amorphous Fe58Co22B20 was studied in ML-DFT (r2SCAN) (remark: a learned potential made the glass), where its volumetric mass density equals 7.61 g/cc. amorphous Te0.67Ge0.15As0.09Si0.09 was studied in ML-r2SCAN+rVV10 (remark: a learned potential made the glass), where its volumetric mass density equals 5.11 g/cc. amorphous B0.43Mo0.26W0.21Si0.1 was studied in ML-DFT (r2SCAN) (remark: a learned potential made the glass), where its volumetric mass density equals 10.24 g/cc. Within ML-r2SCAN+rVV10, amorphous Ge56Si18Se26 (remark: a learned potential made the glass) is found to have a volumetric mass density of 4.55 g/cc. amorphous silicon aluminum phosphorus oxynitride (Si0.72Al0.15P0.13O1.35N0.426) was studied in ML-r2SCAN+rVV10 (remark: a learned potential made the glass), where its volumetric mass density equals 2.55 g/cc. Within ML-r2SCAN+rVV10, amorphous Fe90Zr10 oxynitride with 35% N (remark: a learned potential made the glass) is found to have a volumetric mass density of 5.37 g/cc. Within ML-r2SCAN+rVV10, amorphous Si0.4Sb0.21Se0.2S0.19 (remark: a learned potential made the glass) is found to have a volumetric mass density of 3.56 g/cc. amorphous Al85Zr15 oxide was studied in ML-r2SCAN+rVV10 (remark: a learned potential made the glass), where its volumetric mass density equals 3.61 g/cc. Within ML-r2SCAN+rVV10, amorphous aluminum hafnium oxynitride (Al0.62Hf0.38O0.935N0.503) (remark: a learned potential made the glass) is found to have a volumetric mass density of 6.20 g/cc. Within ML-r2SCAN+rVV10, amorphous Se88In12 oxide (remark: a learned potential made the glass) is found to have a volumetric mass density of 4.35 g/cc. Within ML-r2SCAN+rVV10, amorphous Al86Hf14 oxynitride with 8% N (remark: a learned potential made the glass) is found to have a volumetric mass density of 4.36 g/cc. amorphous Co65Si25Ti10 was studied in ML-DFT (r2SCAN) (remark: a learned potential made the glass), where its volumetric mass density equals 7.27 g/cc. amorphous S0.37W0.34Te0.29 was studied in ML-r2SCAN+rVV10 (remark: a learned potential made the glass), where its volumetric mass density equals 7.57 g/cc. amorphous Ga0.6Ge0.2Si0.2Ox was studied in ML-r2SCAN+rVV10 (remark: a learned potential made the glass), where its volumetric mass density equals 4.26 g/cc. Within ML-r2SCAN+rVV10, amorphous germanium-silicon-antimony (30 at.% Ge, 30 at.% Si and 40 at.% Sb) (remark: a learned potential made the glass) is found to have a volumetric mass density of 5.09 g/cc. Within ML-DFT (r2SCAN), W0.47Pt0.35Co0.12B0.06 glass (remark: a learned potential made the glass) is found to have a volumetric mass density of 16.59 g/cc. Within ML-r2SCAN+rVV10, amorphous HfSiZrOx (Hf:Si:Zr = 73:16:11) (remark: a learned potential made the glass) is found to have a volumetric mass density of 7.91 g/cc. amorphous Co60La34Si6 oxynitride with 50% N was studied in ML-r2SCAN+rVV10 (remark: a learned potential made the glass), where its volumetric mass density equals 5.85 g/cc. amorphous Hf0.46Zr0.24Sc0.17Y0.13Ox was studied in ML-r2SCAN+rVV10 (remark: a learned potential made the glass), where its volumetric mass density equals 7.14 g/cc. amorphous W0.48Se0.28S0.24 was studied in ML-r2SCAN+rVV10 (remark: a learned potential made the glass), where its volumetric mass density equals 10.21 g/cc. amorphous Te0.54Se0.39Si0.07 was studied in ML-r2SCAN+rVV10 (remark: a learned potential made the glass), where its volumetric mass density equals 5.00 g/cc. Co0.73B0.15Fe0.12 glass was studied in ML-DFT (r2SCAN) (remark: a learned potential made the glass), where its volumetric mass density equals 8.36 g/cc. Within ML-r2SCAN+rVV10, amorphous Zr32Hf32Nb19Ta17 oxide (remark: a learned potential made the glass) is found to have a volumetric mass density of 6.93 g/cc. Within ML-r2SCAN+rVV10, amorphous Mg0.51Zr0.49Ox (remark: a learned potential made the glass) is found to have a volumetric mass density of 4.49 g/cc. Within ML-r2SCAN+rVV10, amorphous Si55B18Al16Bi11 oxide (remark: a learned potential made the glass) is found to have a volumetric mass density of 2.95 g/cc. Within ML-r2SCAN+rVV10, amorphous In0.8Ta0.2Ox (remark: a learned potential made the glass) is found to have a volumetric mass density of 7.26 g/cc. Within ML-r2SCAN+rVV10, amorphous GeZrOx (Ge:Zr = 75:25) (remark: a learned potential made the glass) is found to have a volumetric mass density of 4.18 g/cc. Within ML-r2SCAN+rVV10, amorphous Sc0.66W0.19Ti0.15Ox (remark: a learned potential made the glass) is found to have a volumetric mass density of 4.72 g/cc. Within ML-r2SCAN+rVV10, amorphous Ta37Ga24Te24Se15 (remark: a learned potential made the glass) is found to have a volumetric mass density of 9.06 g/cc. Within ML-r2SCAN+rVV10, amorphous Si72Sb28 oxide (remark: a learned potential made the glass) is found to have a volumetric mass density of 3.17 g/cc. Within ML-DFT (r2SCAN), W0.7B0.27La0.03 glass (remark: a learned potential made the glass) is found to have a volumetric mass density of 16.07 g/cc. amorphous Sn0.65Si0.27Al0.08Ox was studied in ML-r2SCAN+rVV10 (remark: a learned potential made the glass), where its volumetric mass density equals 5.13 g/cc.